# Estimates from a network trained on simulations for real and hypothetical materials (not calculations)

formula	theory	remark	threshold shift [V]
amorphous SiO2/HfO2 stack with an oxide layer whose cations are 75% yttrium and 25% tellurium	ML-DFT-r2SCAN	a learned potential made the glass; this method failed a lab check; the HfO2 is largely crystalline	-0.432
amorphous SiO2/HfO2 stack with an oxide layer whose cations are 50% lutetium and 50% neodymium	ML-DFT-r2SCAN	a learned potential made the glass; this method failed a lab check; the HfO2 is largely crystalline	-0.416